Properties predicted by machine learning for real and hypothetical materials (not first-principles results)

Compound, Theory, Remark, Conduction band offset (second layer relative to the first layer) [eV]
LaGaO3/PbZrxSn1−xO3 (x = 0.5) heterojunction (substrate: PbTiO3(001)), an ML model of a dielectric-dependent hybrid + spin-orbit coupling, this method failed a lab check, -1.63
SrHfO3/BaSnO3 heterojunction (substrate: SrZr0.5Hf0.5O3(001)), an ML model of a dielectric-dependent hybrid + spin-orbit coupling, this method failed a lab check, -3.33
SrxCa1−xHfO3 (x = 0.5)/CaxPb1−xSnO3 (x = 0.5) heterojunction (substrate: SrTiO3(001)), an ML model of a dielectric-dependent hybrid + spin-orbit coupling, this method failed a lab check, -1.81
β-(AlxGa1−x)2O3 (x = 0.375)/β-(AlxIn1−x)2O3 (x = 0.75) heterojunction (substrate: β-Al0.25Ga1.75O3(010)), an ML model of a dielectric-dependent hybrid + spin-orbit coupling, this method failed a lab check, -0.01
BaHfxSn1−xO3 (x = 0.75)/KTaO3 heterojunction (substrate: PbSnO3(001)), an ML model of a dielectric-dependent hybrid + spin-orbit coupling, this method failed a lab check, -2.30
β-(AlxIn1−x)2O3 (x = 0.75)/β-Al0.75In0.5Ga0.75O3 heterojunction (substrate: β-AlIn0.5Ga0.5O3(−201)), an ML model of a dielectric-dependent hybrid + spin-orbit coupling, this method failed a lab check, -0.75
β-Al1.5In0.25Ga0.25O3/β-AlxIn1−xGaO3 (x = 0.75) heterojunction (substrate: β-AlGaO3(010)), an ML model of a dielectric-dependent hybrid + spin-orbit coupling, this method failed a lab check, -0.48
β-Ga2O3/β-Al1.25In0.5Ga0.25O3 heterojunction (substrate: β-Al0.75In0.5Ga0.75O3(−201)), an ML model of a dielectric-dependent hybrid + spin-orbit coupling, this method failed a lab check, 0.74
β-AlxIn1−xGaO3 (x = 0.5)/β-Al0.25In0.25Ga1.5O3 heterojunction (substrate: β-Al1.5In0.25Ga0.25O3(001)), an ML model of a dielectric-dependent hybrid + spin-orbit coupling, this method failed a lab check, 0.09
SrTiO3/CaHfO3 on PbHfO3(001), an ML model of a dielectric-dependent hybrid + spin-orbit coupling, this method failed a lab check, 2.51
Sr0.5Ca0.5SnO3/KTa0.25Nb0.75O3 on PbHfO3(001), an ML model of a dielectric-dependent hybrid + spin-orbit coupling, this method failed a lab check, -0.62
SrGeO3/LaAl0.5Y0.5O3 on NdScO3(001), an ML model of a dielectric-dependent hybrid + spin-orbit coupling, this method failed a lab check, 3.95